Machine-learning estimates, not calculations

P6/mmm TaB2(10-12) on Fd-3m ZrW2(110) | surrogate r²SCAN+rVV10 | work of separation 4.6 J/m²
I4/mmm Ca4P2O(001) on F-43m InAs(100) | surrogate r²SCAN+rVV10 | work of separation 0.9 J/m²
face-centered cubic Pt(111)/orthorhombic PdGe(101) | surrogate r²SCAN+rVV10 | work of separation 3.6 J/m²
tetragonal PaAs₂(001)/tetragonal PdS(001) | surrogate r²SCAN+rVV10 (remark: this method failed a lab check: work of separation) | work of separation 1.7 J/m²